Estimated by a model fitted to DFT

- silicon ditelluride (011̄1) [P3̄m1] grown on TiRu(100) [Pm3̄m]: estimated r²SCAN+rVV10 work of separation 3.75 J/m²
- praseodymium(III) oxide (0001) [P3̄m1] grown on magnesium dititanate (001) [Cmcm]: estimated r²SCAN+rVV10 work of separation 1.52 J/m²
- P-62m TaN(10-10) on Fm-3m Al(111): estimated r²SCAN+rVV10 work of separation 3.31 J/m²
- trititanium aluminide (101̄0) [P6₃/mmc] grown on erbium(0001) [P6₃/mmc]: estimated r²SCAN+rVV10 work of separation 3.04 J/m²
- LuIr₂(110) [Fd3̄m] grown on zirconium disilicide (010) [Cmcm]: estimated r²SCAN+rVV10 work of separation 4.9 J/m²
- ditantalum nitride (101̄0) [P3̄1m] grown on NbGa₃(112) [I4/mmm]: estimated r²SCAN+rVV10 work of separation 3.64 J/m²
- Ru₂Si(010) [Pnma] grown on BiAlO₃(112̄0) [R3c]: estimated r²SCAN+rVV10 (remark: this method failed a lab check: work of separation) work of separation 2.39 J/m²
- P-6m2 MoP(10-11) on R3m MoS2(0001): estimated r²SCAN+rVV10 (remark: this method failed a lab check: work of separation) work of separation 1 J/m²